At the ML-DFT-HSE06 level, a BiSiS₃(0001) slab (space group No. 148) (from the bulk band edges) shows a VBM depth below vacuum of 6.0 eV.
At the ML-DFT-HSE06 level, a Fe₂Mn₂O₇(110) slab (space group No. 12) (from the bulk band edges) shows a VBM depth below vacuum of 7.8 eV.
At the ML-DFT-HSE06 level, a Bi₂As₄O₁₃(001) slab (space group No. 15) (from the bulk band edges) shows a VBM depth below vacuum of 7.4 eV.
According to ML-r2SCAN+U, the (10-2) surface of Tl2Fe(WO4)2·6H2O (space group P21/c) (from the bulk band edges) has a VBM depth below vacuum of 4.8 eV.
According to ML-DFT-HSE06, a K₃H₃I₂Cl₄(210) slab (space group No. 19) (from the bulk band edges) has a VBM depth below vacuum of 6.6 eV.
According to ML-DFT-HSE06, a C₁₄H₈CuN₅(111̄) slab (space group No. 15) (from the bulk band edges) has a VBM depth below vacuum of 5.5 eV.
At the ML-DFT-HSE06 level, an Al₂SeS₂(110) slab (space group No. 109) (from the bulk band edges) shows a VBM depth below vacuum of 6.5 eV.
At the ML-DFT-HSE06 level, a LaO₂(001) slab (space group No. 139) (from the bulk band edges) shows a VBM depth below vacuum of 6.4 eV.